Estimates for ideal, clean interfaces

Q: What does ML-predicted r²SCAN+rVV10 give for Rh(001) on Mo2N(001) (anti-anatase structure) (remark: this method has passed no lab check, and failed one on pairs that react)?
A: The interface separation energy is 4.34 J m⁻².

Q: What does ML-predicted r²SCAN+rVV10 give for an InF<sub>3</sub>(01-12)/Nb<sub>2</sub>O<sub>5</sub>(100) junction?
A: The work of separation per unit area is 1.21 J m⁻².

Q: What does ML-predicted r²SCAN+rVV10 give for Fm-3m Cu(100) on Pm-3m PrB6(111)?
A: The work of separation per unit area is 2.29 J m⁻².

Q: What does ML-predicted r²SCAN+rVV10 give for a MgAg(110)/Bi(01-12) junction?
A: The work of separation per unit area is 1.21 J m⁻².

Task: estimate the ML-predicted r²SCAN+rVV10 result for a SrMg(100)/MgSiAs<sub>2</sub>(101) junction (remark: this method failed a lab check: work of separation).
Answer: work of separation per unit area 1.68 J m⁻²

Q: What does ML-predicted r²SCAN+rVV10 give for a Mg<sub>2</sub>PN<sub>3</sub>(100)/CdAs<sub>2</sub>(110) junction?
A: The work of separation per unit area is 0.9 J m⁻².

Q: What does ML-predicted r²SCAN+rVV10 give for an Ag(111)/Ta<sub>2</sub>O<sub>5</sub>(100) junction (remark: this method failed a lab check: work of separation)?
A: The work of separation per unit area is 0.71 J m⁻².

Q: What does ML-predicted r²SCAN+rVV10 give for a SrPd<sub>5</sub>(0001)/ThOS(001) junction (remark: this method failed a lab check: work of separation)?
A: The work of separation per unit area is 1.8 J m⁻².

Q: What does ML-predicted r²SCAN+rVV10 give for a Ti<sub>2</sub>C(110)/YNi<sub>2</sub>(110) junction?
A: The work of separation per unit area is 4.04 J m⁻².

Task: estimate the ML-predicted r²SCAN+rVV10 result for a Ti<sub>8</sub>Se<sub>3</sub>(001)/Si(111) junction (remark: this method failed a lab check: work of separation).
Answer: work of separation per unit area 2.86 J m⁻²

Q: What does ML-predicted r²SCAN+rVV10 give for a LaSn<sub>3</sub>(111)/YCo<sub>5</sub>(0001) junction?
A: The work of separation per unit area is 2.92 J m⁻².

Q: What does ML-predicted r²SCAN+rVV10 give for P-6m2 WC(11-20) on Cmcm Ta3N5(001) (remark: this method failed a lab check: work of separation)?
A: The work of separation per unit area is 3.76 J m⁻².